Estimates, from a fitted model

# ML-estimated bandgap [eV]; ML-estimated linear thermal expansion coefficient [ppm/K]
KSe3 1.61 32.5
Se2Cu2SGe 1.15 10.0
Cs2Ti0.95Ge0.05Cl6 2.41 38.3
Mo0.98Fe0.02Se2 1.43 8.8
Bi3O4F 2.95 15.2
Cs3PO3Mo 2.09 26.7
La3Si0.98Ge0.02AgSe7 2.16 11.2
Fe1.8Mn0.2O3 2.03 9.4
Tl6Fe(TeO5)2 2.17 16.1
K2As2InSe6 1.78 25.6
Ag1.31Cu1.69PS4 2.41 10.0
SrCuSbSe3 1.43 15.1
CdSn2O5 3.09 7.7
Cs2Gd4Cu4S9 2.00 15.1
Li4TiSe4 2.24 19.2
MgCr0.5S0.5O4 3.23 10.9